{"compound": "trigonal ZrS2(0001)/orthorhombic Sb2Se3(100) interface", "method": "ML-r2SCAN+rVV10 with HSE06 band edges", "valence band step from Sb2Se3 to ZrS2 [eV]": -1.14}
{"compound": "orthorhombic Sb2S3(101)/orthorhombic GeSe(001) interface", "method": "ML-r2SCAN+rVV10 with HSE06 band edges", "valence band step from GeSe to Sb2S3 [eV]": -1.09}
{"compound": "tetragonal MgF2(110)/chalcopyrite AgGaTe2(101) interface", "method": "ML-r2SCAN+rVV10 with HSE06 band edges", "valence band step from AgGaTe2 to MgF2 [eV]": -6.16}
{"compound": "rhombohedral Sb2Te3(0001)/tetragonal BaO2(001) interface", "method": "ML-r2SCAN+rVV10 with HSE06 band edges", "valence band step from BaO2 to Sb2Te3 [eV]": 1.11}